Approximate values: calculated results with some random noise added.

We report the approximate r2SCAN+rVV10 with HSE06 band edges hole barrier from the lower sheet into the upper for BiI3 on In2Se3-tet (remark: this method failed a lab check: barrier for holes) as about 1.46 eV.
The short answer is that the approximate HSE06 hybrid DFT metastable transition level below conduction band (+2/+1) for an Oᵢ-Si_Y pair in bixbyite yttrium oxide is 4.7 eV.
We consider crystalline Ta₃ScN₄/amorphous Al₂O₃, interfacial oxygen 7 nm⁻² (remark: a learned potential made the glass), for which the approximate r2SCAN meta-GGA unrelaxed work of separation is 4.14 J/m².
For Sr on Hf's site next to a vacancy of O in HfO2 (Pca21), we find the approximate HSE06 hybrid DFT metastable transition level above valence band (-3/-4) to be about 5.8 eV.
Approximate r2SCAN (VASP, relaxed) puts the segregation energy from the bulk for B substituting for Ge in plane 2 (site 5, 3 Ge and 1 Si neighbors) at the a-Ti₀.₅₀(Si,Ge)0.50/Si₀.₅Ge₀.₅ interface, wide sample 9 at about 0.40 eV.
In this work, the binding energy (positive if they attract) (Fermi level at the valence band's top) for Be on In's site next to Zn on In's site in zinc-blende InP (F-43m) (remark: the host may rearrange around Be_In–Zn_In(0)) at the approximate HSE06 hybrid DFT level is 0.10 eV.
We report the approximate r2SCAN with HSE06 band edges hole barrier for a ZrSi₂/Si (001) stack, with Ga segregated at the interface (remark: this method failed its lab check) as about 0.79 eV.
The approximate r2SCAN meta-GGA binding energy (positive if they attract) (v_Te(0) + v_Te(0) → v_Te–v_Te(0)) for a vacancy of Te next to a vacancy of Te in zinc-blende CdTe (F-43m) is 0.14 eV.
